Output of a DFT surrogate for real and hypothetical materials (not calculations)

- magnesium iron rhodium fluoride Mg5Fe2Rh3F25 in C2/c: ML-hybrid DFT (HSE06) high-frequency dielectric constant 2.41
- Ti-Pd-Bi compound Ti3Pd4Bi4 in I-42m: ML-DFT (r2SCAN) high-frequency dielectric constant 24.4
- cadmium beryllium selenide CdBeSe2 in C2: ML-hybrid DFT (HSE06) high-frequency dielectric constant 5.98
- GaGe3As4 in P4332: ML-r2SCAN and r2SCAN+rVV10 high-frequency dielectric constant 12.0
- yttrium bismuth oxide YBiO3 in C2/c: ML-hybrid DFT (HSE06) high-frequency dielectric constant 4.18
- Ti2PbO6 in P42/nmc: ML-hybrid DFT (HSE06) high-frequency dielectric constant 5.97
- BaMn4Sb2O12 in Cmmm: ML-r2SCAN+U and HSE06 high-frequency dielectric constant 4.61
- PdBaTeO6 in P-1: ML-HSE06, on the structure from r2SCAN high-frequency dielectric constant 4.07
- ZnAg2GeS4 in I-4: ML-DFT (r2SCAN) high-frequency dielectric constant 6.45
- YSrBSe4 in P21/m: ML-hybrid DFT (HSE06) high-frequency dielectric constant 6.11
- W3TeO12 in P1: ML-HSE06, on the structure from r2SCAN+U+rVV10 high-frequency dielectric constant 5.05
- Pd2CAs2F6 in P4/mbm: ML-DFT (r2SCAN) high-frequency dielectric constant 3.88